At the ML-r2SCAN+U+rVV10 level, KCrGe₂Cl₈ (space group #147) shows an electron density-of-states effective mass of 7.0 mₑ.

At the ML-DFT (r2SCAN) level, MgTiF₆ (space group #148) shows an electron density-of-states effective mass of 36 mₑ.

According to ML-DFT (r2SCAN), PtTi₂O₆ (space group #162) has an electron density-of-states effective mass of 2.43 mₑ.

At the ML-r2SCAN+rVV10 level, RbSrBr₃ (space group #148) shows an electron density-of-states effective mass of 0.37 mₑ.